Estimated by a model fitted to DFT

formula; symmetry; system; theory; result
monoclinic HfO2; -; zirconium atom occupying a hafnium site next to an extra, interstitial chromium atom; ML-HSE06; binding energy associated with Zr_Hf(0) + Cr_i(0) → Zr_Hf–Cr_i(0) 0.1 eV
wurtzite AlN; -; In on Al's site next to Zr on Al's site; ML-predicted HSE06; complex binding energy with E_F at the conduction band's bottom 0.28 eV
Si-I; -; Se_Si-Li_i pair; ML-predicted HSE06; equilibrium binding energy at mid-gap 0.16 eV
3C-SiC; -; Ge on Si's site next to K on Si's site; ML-HSE06; complex binding energy for total charge -3 -0.18 eV
InGaZnO4; P2/m; complex of a Ge atom occupying a Zn site and a S atom occupying an O site, an ordered alloy; ML-HSE06; binding energy (positive if they attract) (Ge_Zn(+2) + S_O(+2) → Ge_Zn–S_O(+4)) -1.44 eV
wurtzite GaN; -; Hf replacing a Ga atom paired with Sc substituting for Ga; ML-predicted HSE06; binding energy with pair and constituents neutral 0.1 eV
α-Al2O3; -; nearest-neighbour pair of substitutional Li on the Al site and substitutional Ba on the Al site; ML-HSE06; fixed-charge binding energy (q = +1) 2.49 eV
β-Ga2O3; C2/m; N replacing an O atom next to substitutional P on the O sublattice; ML-estimated HSE06; pair binding energy at total charge +6 0.85 eV